Every entry in this file is a machine-learned estimate of what the listed functional would return, not a calculated or measured result. Some random noise has been added.

In the surrogate r2SCAN description of S substituting for Ge in the interfacial region of YB2/Ge(001) (remark: an idealized interface), the segregation energy per dopant atom is about -3.86 eV.
For interstitial Li in the interfacial region of Mo3Si/Ge(001) (remark: an idealized interface), we find the surrogate r2SCAN dopant segregation energy to be -0.7 eV.
What does surrogate r2SCAN give for the interface segregation energy (referenced to the dopant inside the semiconductor, negative if the best interface site attracts it) of Sn substituting for Ge at the interface of Ge(110) with an overlayer of Ni2Ge (remark: an idealized interface)? -0.1 eV.
Modelling substitutional S where Mo3Si meets Ge(110) (remark: an idealized interface) with surrogate r2SCAN, one finds that the best-site segregation energy is -2.88 eV.
Surrogate r2SCAN | an interstitial Al atom placed at the TiGa3 (relaxed from COD 1533859)-on-Si(001) interface (remark: an idealized interface) | segregation energy (best interface site versus semiconductor bulk, negative values favour pile-up) | -1.84 eV
The surrogate r2SCAN functional places the segregation energy for B at an interstitial site at the junction of RuZn3 and Si(001) (remark: an idealized interface) at -3.4 eV.
The surrogate r2SCAN value of the interfacial segregation energy (energy at the preferred interface site, taking the semiconductor interior as zero) for interstitial Cu at the buried interface of Ni2Si-covered Ge(111) (remark: an idealized interface) is -2.03 eV.
The surrogate r2SCAN number for the dopant segregation energy (best interface site relative to the semiconductor interior, negative if the interface is preferred) of interstitial Mo at the junction of ScPt3 and Ge(001) (remark: an idealized interface) is about -1.52 eV.
The short answer is that the surrogate r2SCAN interfacial dopant segregation energy for an interstitial F atom where Ti (hcp) meets Si(110) (remark: an idealized interface) is -1.2 eV.
In this work, the best-site segregation energy (interface minus semiconductor interior) for Bi at a site normally held by Ge placed at the Cr-on-Ge(001) interface (remark: an idealized interface) at the surrogate r2SCAN level is -1.36 eV.
The entry for interstitial Zn at the junction of C49-TiSi2 and SiGe(110) (remark: an idealized interface) records the surrogate r2SCAN segregation energy as -2.15 eV.
